monoclinic Y8NiCu2 (space group C2/m) was studied in ML-r2SCAN meta-GGA, where its formation energy equals -0.11 eV per atom.